Properties predicted by machine learning for materials that may not exist (not calculations).

Y$_3$Ti$_{13}$Bi$_2$N$_5$ (100) (I$\bar{4}$3m) was studied in ML-r2SCAN, where its DFT-r2SCAN adsorption energy of atomic hydrogen equals -1.22 eV.
MnGa$_4$ (110) (Ibam) was studied in an ML model of the study of adsorption in HSE06 (starting from r²SCAN's structures), where its oxygen adsorption energy calculated with the HSE06 hybrid functional equals -0.07 eV.
Within ML-r²SCAN+rVV10, Sn$_{0.73}$In$_{0.18}$Hf$_{0.09}$O$_{1.91}$ glass (remark: a learned potential made the glass) is found to have an elastic modulus (E) of 128 GPa.
Within ML-PBE0, HfMg17WO24 (R3) is found to have a low-frequency dielectric constant of 12.1.
Mg2Er on SiGe(110) was studied in ML-r2SCAN, where its energy per unit interface area equals -0.60 J/m2.
Ge$_{0.4}$Sb$_{0.07}$Te$_{0.26}$S$_{0.27}$ glass was studied in ML-r²SCAN+D3 (remark: a learned potential made the glass), where its predicted energy gap excluding band tails equals 1.25 eV.
C$_9$H$_{24}$Ga$_2$N$_2$ (P2/c) was studied in ML-r²SCAN+rVV10, where its hole effective mass m$_p$* equals 6.5 m_e.
Within ML-HSE06, CdAl$_2$Se$_4$ (I$\bar{4}$) is found to have an enthalpy of formation of -0.96 eV atom⁻¹.
LaScGa$_2$Al$_2$ (P$\bar{3}$m1) was studied in ML-r2SCAN, where its K$_0$ equals 76 GPa.
RaCo$_2$(PO$_4$)$_2$ (P$\bar{3}$) was studied in ML-HSE06, where its predicted band-gap energy equals 4.99 eV.
Ge$_{0.41}$Te$_{0.41}$S$_{0.18}$ glass was studied in ML-r²SCAN+rVV10 (remark: a learned potential made the glass), where its formation energy per atom equals -0.02 eV atom⁻¹.
YIn$_{0.75}$Al$_{0.25}$O$_3$/Pb$_{0.5}$Ba$_{0.5}$SnO$_3$, strained to PbHfO$_3$ (001) was studied in an ML model of a dielectric-dependent hybrid + SOC (remark: this method failed a lab check), where its VBO (YAl$_{0.25}$In$_{0.75}$O$_3$ − Ba$_{0.5}$Pb$_{0.5}$SnO$_3$) equals 0.11 eV.
SrCoBi$_2$ (102) (P4/nmm) was studied in ML-r²SCAN+rVV10, where its electron work function equals 3.73 eV.
amorphous Mg69Sb27Ta4 oxide was studied in ML-HSE06 (remark: a learned potential made the glass), where its predicted bandgap with tail states equals 4.21 eV.
LaN(100) covered by SrTiO$_3$(100) was studied in ML-r²SCAN+rVV10 with HSE06 band edges, where its VBO (SrTiO$_3$ − LaN) equals -1.62 eV.
The (110) surface of KGd2ONI2 (Cmme) (from the bulk band edges) was studied in ML-HSE06, where its ionization energy equals 4.99 eV.
Within ML-r2SCAN, crystalline HfN on amorphous SiO2 (remark: a learned potential made the glass) is found to have an unrelaxed work of separation of 0.72 J/m2.
Ga$_{0.95}$Ge$_{0.05}$O$_{1.525}$ glass was studied in ML-r²SCAN+rVV10 (remark: a learned potential made the glass), where its density ρ equals 5.21 g/cc.
Within ML-r2SCAN, the B_Ni + Ni_B antisite pair in ZnNi$_{20}$B$_{14}$ (No. 225) (charge: 0) is found to have a ΔE for site exchange of a nearby atom pair of 2.03 eV.
N migration by the vacancy mechanism in Hf7TaN8 (Fm-3m) (path: the easiest) was studied in ML-r²SCAN on a learned potential's paths, where its E$_m$ equals 2.90 eV.
amorphous Ga61Sb39 oxide was studied in ML-r²SCAN+rVV10 (remark: a learned potential made the glass), where its formation energy per atom equals -1.80 eV atom⁻¹.
Fe$_7$Al (111) (Fm$\bar{3}$m) was studied in ML-r2SCAN, where its E$_{surf}$ equals 2.41 J/m2.
Zr2O(AsO4)2 (P-1) was studied in ML-r2SCAN, where its low-frequency dielectric constant equals 10.3.
Within ML-r2SCAN, Cs3BS3 (R-3c) is found to have a K$_0$ of 14.5 GPa.
Within ML-r²SCAN on a learned potential's paths, Si migration by the interstitial mechanism in NbInSi (P4/nmm) (path: the easiest) is found to have an E$_m$ of 0.76 eV.
Within ML-r2SCAN, BaCoN$_3$ (C2/m) is found to have a hole effective mass m$_p$* of 2.60 m_e.
ZnRh2SnO6 (P2/c) was studied in ML-r²SCAN+rVV10, where its predicted band-gap energy equals 1.19 eV.
Within ML-HSE06, Na$_6$Cd$_6$Te$_{11}$ (P1) is found to have a predicted band-gap energy of 1.41 eV.
Within ML-r2SCAN, Gd2Fe3B6As3O24 (P3121) is found to have a low-frequency dielectric constant of 12.1.
FeGa$_3$ (P2/c) was studied in ML-r2SCAN, where its K$_0$ equals 101 GPa.
Within ML-HSE06, vanadium at the lithium position in Li$_4$SrP$_2$ (R$\bar{3}$m) (remark: further charges may be stable) is found to have an ε(+/0) − E$_v$ of 1.24 eV.
Sc$_2$(SeO$_4$)$_3$ (01$\bar{1}$2) (R$\bar{3}$c) (from the bulk band edges) was studied in ML-HSE06, where its ionization energy equals 9.89 eV.